Machine-learning estimates, not calculations

1. P63/mcm Nb5N6(10-10) on Fd-3m C(110): ML-r2SCAN+rVV10 (remark: this method failed a lab check: work of separation) W_sep 4.48 J m⁻²
2. CrB4 (100) on a Zr2InN (0001) substrate: ML-r2SCAN+rVV10 W_sep 5.67 J m⁻²
3. AgMg (110) deposited on NiSi2 (110) (fluorite structure): ML-r2SCAN+rVV10 (remark: this method has passed no lab check, and failed one on pairs that react) W_sep 1.97 J m⁻²
4. Ti5Te4 (100) on an In (001) substrate: ML-r2SCAN+rVV10 W_sep 0.76 J m⁻²
5. fcc Co (100) on a TiSi2 (001) (Fddd) substrate: ML-r2SCAN+rVV10 W_sep 4.78 J m⁻²
6. Au(001) on Al-ended Ta2AlC(0001) (211 MAX structure): ML-r2SCAN+rVV10 (remark: this method has passed no lab check, and failed one on pairs that react) W_sep 3.46 J m⁻²
7. NbC (100) on a tetragonal HfO2 (001) substrate: ML-r2SCAN+rVV10 (remark: this method failed a lab check: work of separation) W_sep 1.57 J m⁻²
8. Pt3Ge2 (101) on an Y4C5 (110) substrate: ML-r2SCAN+rVV10 W_sep 2.38 J m⁻²
9. CaNb2O4 (011) on a tetragonal GeO2 (101) substrate: ML-r2SCAN+rVV10 W_sep 2.47 J m⁻²
10. Pm-3m YPt3(100) on P-3m1 SrZn2As2(10-11): ML-r2SCAN+rVV10 (remark: this method failed a lab check: work of separation) W_sep 1.97 J m⁻²
11. NiO (100) on an AgGaTe2 (110) substrate: ML-r2SCAN+rVV10 W_sep 0.51 J m⁻²
12. Sc2Si2O7 (010) on a ScPtSb (110) substrate: ML-r2SCAN+rVV10 W_sep 1.34 J m⁻²